ML-DFT (r2SCAN) predicts that orthorhombic InSc₆S₄ (Cmcm, No. 63) has a volume-normalized absorption cross section of a small nanosphere in water (400–700 nm) of 31 μm²/μm³.
ML-DFT (r2SCAN) gives orthorhombic Au₂Ca₂Sr (Cmc2₁, No. 36) a volume-normalized absorption cross section of a small nanosphere in water (400–700 nm) of 55 μm²/μm³.
ML-DFT (r2SCAN) predicts that Ta2Al8Cu2Ni13 (P4/mmm) has a volume-normalized absorption cross section of a small nanosphere in water (400–700 nm) of 19 μm²/μm³.
ML-DFT (r2SCAN) predicts that orthorhombic GaW₂Y₂ (Immm, No. 71) has a volume-normalized absorption cross section of a small nanosphere in water (400–700 nm) of 13 μm²/μm³.
ML-DFT (r2SCAN) predicts that monoclinic Hf₁₂Zn₉Re₃SiAu (P2₁, No. 4) has a volume-normalized absorption cross section of a small nanosphere in water (400–700 nm) of 13 μm²/μm³.
ML-r2SCAN+rVV10 gives Sr3NbBi51As12Ir2 (P-6m2) a volume-normalized absorption cross section of a small nanosphere in water (400–700 nm) of 10 μm²/μm³.
ML-DFT (r2SCAN) gives trigonal AgNi₄CoZn₂Se₈ (P3₁21, No. 152) a volume-normalized absorption cross section of a small nanosphere in water (400–700 nm) of 20 μm²/μm³.
ML-DFT (r2SCAN) predicts that tetragonal PtIr₃La₂Ge₄ (P4̄m2, No. 115) has a volume-normalized absorption cross section of a small nanosphere in water (400–700 nm) of 19 μm²/μm³.
ML-DFT (r2SCAN) predicts that monoclinic Au₄YGe₂ (C2/m, No. 12) has a volume-normalized absorption cross section of a small nanosphere in water (400–700 nm) of 14 μm²/μm³.
ML-DFT (r2SCAN) predicts that triclinic Rh₃Ir₃Sn₃Y₈Sr₃ (P1, No. 1) has a volume-normalized absorption cross section of a small nanosphere in water (400–700 nm) of 16 μm²/μm³.
ML-DFT (r2SCAN) predicts that monoclinic Mg₅In₃Si₂IrRh₆ (Cm, No. 8) has a volume-normalized absorption cross section of a small nanosphere in water (400–700 nm) of 19 μm²/μm³.
ML-DFT (r2SCAN) gives tetragonal ZnPdTa (I4mm, No. 107) a volume-normalized absorption cross section of a small nanosphere in water (400–700 nm) of 16 μm²/μm³.
ML-DFT (r2SCAN) predicts that IrMo5 (Cmmm) has a volume-normalized absorption cross section of a small nanosphere in water (400–700 nm) of 8.7 μm²/μm³.
ML-DFT (r2SCAN) gives monoclinic Cu₉NbZr₄Ge₃Te₇ (Cm, No. 8) a volume-normalized absorption cross section of a small nanosphere in water (400–700 nm) of 11 μm²/μm³.
ML-DFT (r2SCAN) predicts that hexagonal In₂Fe₃Mg (P6/mmm, No. 191) has a volume-normalized absorption cross section of a small nanosphere in water (400–700 nm) of 17 μm²/μm³.
ML-DFT (r2SCAN) predicts that monoclinic Pt₂InAlY₄ (P2/m, No. 10) has a volume-normalized absorption cross section of a small nanosphere in water (400–700 nm) of 19 μm²/μm³.